Estimates from a network trained on simulations for known or invented materials

B4Co7La2SbZn (#166) by ML-DFT-PBEsol -> incompressibility 170 GPa
Fe(110) deposited on matlockite-type LaOCl(001) by ML-r2SCAN+rVV10 with HSE06 band edges -> electron Schottky barrier 1.55 eV
Te2YZn (#194) by ML-r2SCAN+rVV10 -> predicted E_gap 0.00 eV
BaS3Sn2 (#15) by ML-DFT-HSE06 -> predicted E_gap 1.57 eV
O4Sc3 (#12), temperature: 300 by ML-DFT-r2SCAN -> directionally averaged lattice thermal conductivity κl at 300 K for a monoisotopic composition (Peierls–Boltzmann equation, r2SCAN) 15.7 W/mK
monolayer GeSe/PdTe2 interface by ML-r2SCAN+rVV10 with HSE06 band edges (remark: this method failed a lab check) -> electron Schottky barrier 1.30 eV
BaP2Pd2O8 (P21/c) by ML-PBEsol+U -> static dielectric constant κ 7.6
Ir4Mn (#65), (311)-oriented surface by ML-DFT-r2SCAN -> surface energy γ 2.52 J m⁻²
CsRbCaH4 (I4mm) by ML-DFT-r2SCAN -> effective mass of electrons 0.73 m0
Ga dissolved in Ag at 400 K by ML-DFT-r2SCAN -> ΔG_seg at grain boundaries -0.18 eV
amorphous aluminum silicon oxynitride (Al0.57Si0.43O0.986N0.486) by ML-DFT-HSE06 (remark: a learned potential made the glass) -> predicted gap with tail states 4.33 eV
Cd(0001) on ThO2(111) (fluorite structure) by ML-r2SCAN+rVV10 with HSE06 band edges -> electron Schottky barrier 2.37 eV